# Predictions of a model fitted to DFT for materials that may not exist (not first-principles results)

According to ML-HSE06 + SOC, the CdS1−xSex (x = 0.5625)/ZnTe heterojunction, pseudomorphic on InP(001) (remark: this method failed a lab check) has a valence band offset (CdS0.4375Se0.5625 relative to ZnTe) of -1.11 eV.

According to ML-DFT (r2SCAN), a PtPb4 contact to SiGe(001) has a specific interface energy γi of 0.59 J m-2.

At the ML-r2SCAN+rVV10 level, trigonal ordered Mg0.8Zn0.2Te in P3m1 (remark: without LO-TO splitting) shows a highest phonon wavenumber at q = 0 (without LO–TO splitting) of 300 cm^-1.

At the ML-DFT (r2SCAN) level, a-Ta17.4Si12Al6O40.7N23.9 (remark: a learned potential made the glass) shows an energy of formation per atom of -2.16 eV/atom.

According to ML-DFT (r2SCAN), a (0001)-oriented surface of hexagonal BaSn3 in P63/mmc has an adsorption energy E_ads of O at the r2SCAN level of -0.22 eV.

At the ML-r2SCAN+rVV10 with HSE06 band edges level, 1L WS2 in contact with NiSi2(111) (remark: this method failed a lab check) shows an n-type Schottky barrier of 0.75 eV.

At the ML-DFT (r2SCAN) level, Ta7Ti6Nb3C14 in Cm shows an estimated energy gap of 0.00 eV.

According to ML-hybrid DFT (HSE06), trigonal CrKO8S2 in P-3 has an estimated energy gap of 5.03 eV.

At the ML-DFT (r2SCAN) level, a MoB contact to AlGaN2(0001) shows a specific interface energy γi of 2.19 J m-2.

At the ML-HSE06 + SOC level, the ZnxCd1−xSe (x = 0.4375)/InxAl1−xAs (x = 0.625) heterojunction, pseudomorphic on GaAs(001) (remark: this method failed a lab check) shows a conduction band offset (In0.625Al0.375As relative to Zn0.4375Cd0.5625Se) of 0.32 eV.

According to ML-r2SCAN+rVV10, I4/mmm Ca4As2O(001) on Cmc21 Si2N2O(010) (remark: this method failed a lab check) has a W_sep of 1.81 J m-2.

According to ML-DFT-PBEsol, a (310)-oriented surface of cubic In6N13Zr16 in Pm-3m has a specific surface energy of 1.61 J m-2.

At the ML-r2SCAN+rVV10 level, the ZrTe3(001)/cubic HfO2(111) interface (remark: this method failed a lab check) shows a W_sep of 0.37 J m-2.

At the ML-r2SCAN+rVV10 with HSE06 band edges level, Pm-3m YMg(111) on Fm-3m MgSe(100) (remark: this method failed a lab check) shows an n-type Schottky barrier of 0.07 eV.

According to ML-DFT (r2SCAN), a (010)-oriented surface of orthorhombic N2SiZn in Pna21 has an ionization energy of 5.99 eV.

According to ML-r2SCAN+rVV10 with HSE06 band edges, rhombohedral InSe(0001) on top of RbDyS2(10-14) (remark: 4f levels left out) has a valence band offset (InSe relative to RbDyS2) of -0.31 eV.

At the ML-DFT (r2SCAN) level, a (112)-oriented surface of orthorhombic Ba3Br2O5W in Cmcm (from the bulk band edges) shows an ionization energy of 5.29 eV.

According to ML-r2SCAN and r2SCAN+rVV10, ZnSrTeS in R3m has a high-frequency dielectric constant of 5.63.

At the ML-HSE06 + SOC level, the In0.8125Ga0.1875As0.75Sb0.25/InAs0.1875P0.5Sb0.3125 heterojunction, pseudomorphic on InP(001) (remark: this method failed a lab check) shows a conduction band offset (InAs0.1875P0.5Sb0.3125 relative to In0.8125Ga0.1875As0.75Sb0.25) of 0.22 eV.

According to ML-HSE06 + SOC, the AlxGa1−xSb (x = 0.25)/In0.6875Al0.3125As0.875Sb0.125 heterojunction, pseudomorphic on In0.5Al0.5As(001) (remark: this method failed a lab check) has a valence band offset (Al0.25Ga0.75Sb relative to In0.6875Al0.3125As0.875Sb0.125) of 0.67 eV.

According to an ML model of the study of adsorption in HSE06 (starting from r2SCAN's structures), a (021)-oriented surface of monoclinic MgO3Rh in P21/m has an E_ads of H2O (HSE06) of -1.26 eV.

According to ML-HSE06+D3, monoclinic As2Se11Sn3Zr3 in C2 has an estimated energy gap of 1.00 eV.

At the ML-r2SCAN+rVV10 level, the hexagonal GaN(11-20)/MgPSe3(0001) interface (remark: this method failed a lab check) shows a W_sep of 0.34 J m-2.

According to ML-DFT (r2SCAN), Zr at infinite dilution in Nb has a solution enthalpy referenced to the pure solute element of 0.41 eV.